Surrogate-model predictions

ML-predicted r2SCAN+rVV10 predicts that t-HfO<sub>2</sub>(001) covered by Ir<sub>3</sub>Si<sub>4</sub>(100) (remark: this method failed a lab check: work of separation) has a W<sub>sep</sub> of 1.62 J/m^2.